Properties predicted by machine learning for real and hypothetical materials (not calculations).

Calculations on the rhombohedral ZnTiO3(0001)/tetragonal Cu2WS4(001) interface with ML-r²SCAN+rVV10 with HSE06 band edges yield a barrier height for holes going from the film to the substrate of -0.05 eV.
Calculations on the cubic KBr(110)/tetragonal MgSiAs2(110) interface with ML-r²SCAN+rVV10 with HSE06 band edges yield a barrier height for holes going from the film to the substrate of -2.75 eV.
With ML-r²SCAN+rVV10 with HSE06 band edges, we obtain for Cm InGa3N4(010) [wurtzite (11-20)] on Fd-3m MgAl2O4(100) a barrier height for holes going from the film to the substrate of 2.18 eV.
Calculations on the orthorhombic AlGaN2(100) [wurtzite (11-20)]/tetragonal CuGaSe2(101) interface with ML-r²SCAN+rVV10 with HSE06 band edges yield a barrier height for holes going from the film to the substrate of -1.44 eV.
With ML-r²SCAN+rVV10 with HSE06 band edges, we obtain for P4/nmm WO3(001) on P-4m2 AlGaAs2(100) [zincblende (110)] a barrier height for holes going from the film to the substrate of -2.43 eV.
Calculations on R-3m Cs2O(0001) on R-3m NaN3(01-12) with ML-r²SCAN+rVV10 with HSE06 band edges yield a barrier height for holes going from the film to the substrate of 3.77 eV.
With ML-r²SCAN+rVV10 with HSE06 band edges, we obtain for the cubic RbH(100)/rhombohedral La4Ti3O12(10-14) interface a barrier height for holes going from the film to the substrate of 0.98 eV.
Calculations on the trigonal HfS2(0001)/cubic ZnGa2O4(110) interface with ML-r²SCAN+rVV10 with HSE06 band edges yield a barrier height for holes going from the film to the substrate of 1.66 eV.
With ML-r²SCAN+rVV10 with HSE06 band edges, we obtain for P-3m1 Hf2N2S(01-11) on Cmc21 Ag2GeS3(100) a barrier height for holes going from the film to the substrate of 0.51 eV.
With ML-r²SCAN+rVV10 with HSE06 band edges, we obtain for the cubic Cu2O(111)/cubic SiC2N4(100) interface a barrier height for holes going from the film to the substrate of 1.61 eV.
Calculations on the cubic SnTe(110)/cubic Ge(100) interface with ML-r²SCAN+rVV10 with HSE06 band edges yield a barrier height for holes going from the film to the substrate of 0.04 eV.
With ML-r²SCAN+rVV10 with HSE06 band edges, we obtain for the cubic NaH(100)/monoclinic BiVO4(11-1) interface a barrier height for holes going from the film to the substrate of 0.92 eV.
Calculations on R-3m CuInO2(11-20) on Fd-3m Si(111) with ML-r²SCAN+rVV10 with HSE06 band edges yield a barrier height for holes going from the film to the substrate of -0.91 eV.
With ML-r²SCAN+rVV10 with HSE06 band edges, we obtain for Fm-3m Na2Te(110) on C2/m MnPS3(001) a barrier height for holes going from the film to the substrate of 1.60 eV.
Calculations on Fm-3m GeTe(100) on P42/ncm AuBr(001) with ML-r²SCAN+rVV10 with HSE06 band edges yield a barrier height for holes going from the film to the substrate of 1.54 eV.
With ML-r²SCAN+rVV10 with HSE06 band edges, we obtain for the orthorhombic RuAs2(010)/tetragonal SrTiN2(001) interface a barrier height for holes going from the film to the substrate of -0.57 eV.
With ML-r²SCAN+rVV10 with HSE06 band edges, we obtain for the monoclinic Zn3Mo2O9(10-2)/TiO2(110) [P4_2/mnm] interface, coincidence cell 2 a barrier height for holes going from the film to the substrate of 0.23 eV.
Calculations on the rhombohedral CaSnO3(0001)/monoclinic AlNbO4(110) interface with ML-r²SCAN+rVV10 with HSE06 band edges yield a barrier height for holes going from the film to the substrate of 0.22 eV.
With ML-r²SCAN+rVV10 with HSE06 band edges, we obtain for the monoclinic LaVO4(001)/cubic SrTiO3(110) interface a barrier height for holes going from the film to the substrate of -1.01 eV.
With ML-r²SCAN+rVV10 with HSE06 band edges, we obtain for Fd-3m Mg2GeO4(110) on P2/c Lu2WO6(001) a barrier height for holes going from the film to the substrate of 0.02 eV.
With ML-r²SCAN+rVV10 with HSE06 band edges, we obtain for the orthorhombic Sr3GeO(010)/cubic Si(111) interface a barrier height for holes going from the film to the substrate of 0.65 eV.
With ML-r²SCAN+rVV10 with HSE06 band edges, we obtain for R-3m Tl2O(0001) on Pmc21 ScAlN2(110) [wurtzite (10-10)] a barrier height for holes going from the film to the substrate of 0.33 eV.
With ML-r²SCAN+rVV10 with HSE06 band edges, we obtain for the rhombohedral MgTiO3(0001)/cubic AlSb(110) interface a barrier height for holes going from the film to the substrate of -3.63 eV.
With ML-r²SCAN+rVV10 with HSE06 band edges, we obtain for the cubic CdTe(110)/tetragonal TeO2(101) interface a barrier height for holes going from the film to the substrate of 1.95 eV.